{"compound": "P9 Si13", "space_group": "P2/m", "system": "temperature: 300", "method": "ML-r2SCAN meta-GGA", "κ_L (avg., isotopically pure, 300 K, r2SCAN-BTE) [W m-1 K-1]": 33}
{"compound": "amorphous Cu81Si19 oxide", "method": "ML-r2SCAN+rVV10", "remark": "a learned potential made the glass", "E_form [eV per atom]": -1.59}
{"compound": "O6 Se2 Ti1", "space_group": "P21/c", "system": "N substituting for O", "method": "ML-r2SCAN with HSE06 band edges", "remark": "further charges may be stable", "charge-state transition level (0/-) referenced to the VBM [eV]": 1.67}
{"compound": "barium rhodium tungsten oxide Ba3Rh2WO9", "space_group": "P1", "method": "ML-r2SCAN+U", "G-modulus [GPa]": 61}
{"compound": "ErNbO4", "space_group": "C2/c", "method": "ML-DD-r2SCANH", "remark": "4f levels left out", "predicted band gap [eV]": 6.06}
{"compound": "intermetallic In2AgAl(221)", "space_group": "P4/mmm", "method": "ML-r2SCAN meta-GGA", "surface energy σ [J m⁻²]": 0.48}
{"compound": "K3Na3Bi2", "space_group": "P-3m1", "system": "(0001) surface", "method": "ML-r2SCAN meta-GGA", "ΔE_ads(OOH) at the r²SCAN level [eV]": 2.78}
{"compound": "intermetallic SrAu2Sn2(110)", "space_group": "P21/m", "method": "ML-r2SCAN+rVV10", "surface energy σ [J m⁻²]": 0.87}